Properties predicted by machine learning for real and hypothetical materials (not simulated directly).

Formula; Method; n-type barrier height [eV]
sodium(110) coating on lead fluoride (111); ML-r2SCAN+rVV10 with HSE06 band edges; 1.06